Estimated by a model fitted to DFT

crystal & theory & work of separation [J/m²] \\
\hline
C15 NdMg2(100) grown on monoclinic ZrTe3(001) & ML-estimated r2SCAN+rVV10 & 1.59 \\